Surrogate-model predictions

[estimated HSE06] ferroelectric orthorhombic hafnium oxide, Cr–Ti defect pair (Cr_{i}–Ti_{Hf}) (remark: shallow levels aren't counted): (+2/+1) charge transition level above the VBM = 3.08 eV
[ML-HSE06] hexagonal boron nitride, Be–Sn defect pair (Be_{i}–Sn_{B}) (remark: shallow levels aren't counted): (+1/-1) charge transition level above the VBM = 4.6 eV
[ML-predicted HSE06] IGZO (InGaZnO4) (P2/m), Ta–Sc defect pair (TaZn–ScGa), compositionally ordered alloy (remark: shallow levels aren't counted): (+2/+1) charge transition level above the VBM = 2.73 eV
[ML-HSE06] alpha-Al2O3 (R-3c), C on Al's site next to Na on Al's site (remark: shallow levels aren't counted): (+2/+1) charge transition level above the VBM = 0.44 eV
[ML-predicted HSE06] diamond-cubic Ge (Fd-3m), B on Ge's site next to Ni on Ge's site (remark: shallow levels aren't counted): (-1/-3) charge transition level above the VBM = 0.69 eV
[ML-predicted HSE06] CuAu-type InGaAs2, interstitial vanadium atom complexed with Mg incorporated on the In sublattice, compositionally ordered alloy (remark: shallow levels aren't counted): (+2/+1) charge transition level above the VBM = 0.32 eV
[ML-estimated HSE06] cubic calcium fluoride, Re–P defect pair (ReCa–PF) (remark: shallow levels aren't counted): (+1/0) charge transition level above the VBM = 4.84 eV
[estimated HSE06] 3C-silicon carbide (F-43m), Mo–Ge defect pair (MoC–GeSi) (remark: shallow levels aren't counted): (+2/+1) charge transition level above the VBM = 1.46 eV
[ML-predicted HSE06] c-silicon, Cu–As defect pair (Cu_{i}–As_{Si}) (remark: shallow levels aren't counted): (+1/0) charge transition level above the VBM = 0.76 eV
[ML-HSE06] alpha-quartz silica (P3_221), Cr–Te defect pair (Cr_{i}–Te_{O}) (remark: shallow levels aren't counted): (+2/+1) charge transition level above the VBM = 2.53 eV
[ML-predicted HSE06] zircon-type hafnium silicate, N–In defect pair (N_{i}–In_{Si}) (remark: shallow levels aren't counted): (+2/+1) charge transition level above the VBM = 1.47 eV
[ML-predicted HSE06] sinoite (disilicon dinitride oxide), Ga–C defect pair (GaO–CN) (remark: shallow levels aren't counted): (-2/-3) charge transition level above the VBM = 5.81 eV
[surrogate HSE06] rock-salt magnesium oxide, Mn–Ge defect pair (Mn_{i}–Ge_{Mg}) (remark: shallow levels aren't counted): (+3/+2) charge transition level above the VBM = 3.5 eV
[estimated HSE06] 2H-tungsten diselenide, S–Hf defect pair (SSe–HfW) (remark: shallow levels aren't counted): (-1/-2) charge transition level above the VBM = 0.61 eV
[estimated HSE06] monoclinic zirconia (P2_1/c), Cl–N defect pair (Cl_{i}–N_{O}) (remark: shallow levels aren't counted): (+3/+2) charge transition level above the VBM = 1.48 eV
[surrogate HSE06] α-gallium nitride, vacancy–Cl defect pair (VGa–ClN) (remark: shallow levels aren't counted): (0/-1) charge transition level above the VBM = 1.56 eV
[estimated HSE06] β-Si3N4 (P63/m), Sc on Si's site next to Ta on Si's site (remark: shallow levels aren't counted): (-1/-2) charge transition level above the VBM = 5.03 eV
[estimated HSE06] wurtzite aluminum nitride (P6_3mc), Se–Ba defect pair (SeN–BaAl) (remark: shallow levels aren't counted): (+2/0) charge transition level above the VBM = 1.41 eV
[estimated HSE06] carbon (C) (Fd-3m), Cu–P defect pair (Cu_{i}–P_{C}) (remark: shallow levels aren't counted): (+2/+1) charge transition level above the VBM = 1.96 eV
[surrogate HSE06] beta-gallium oxide (C2/m), O–La defect pair (O_{i}–La_{Ga}) (remark: shallow levels aren't counted): (0/-2) charge transition level above the VBM = 3.03 eV
[ML-estimated HSE06] C-type scandium oxide, N–F defect pair (NO–FO) (remark: shallow levels aren't counted): (0/-1) charge transition level above the VBM = 5.54 eV
[ML-HSE06] HZO (HfZrO4) (Pc), Zr–S defect pair (ZrO–SO), compositionally ordered alloy (remark: shallow levels aren't counted): (0/-1) charge transition level above the VBM = 4.82 eV
[surrogate HSE06] zinc-blende gallium arsenide, vacancy–Mo defect pair (VGa–MoGa) (remark: shallow levels aren't counted): (0/-1) charge transition level above the VBM = 0.25 eV
[ML-predicted HSE06] cassiterite (tin dioxide), N–N defect pair (NO–NO) (remark: shallow levels aren't counted): (0/-1) charge transition level above the VBM = 2.6 eV